Properties predicted by machine learning for real and hypothetical materials:

MgScAu4 (Imm2) | ML-r2SCAN meta-GGA | elastic stiffness C33: 173 GPa
Zr4MnC5 (R-3m) | ML-r2SCAN meta-GGA | elastic stiffness C33: 448 GPa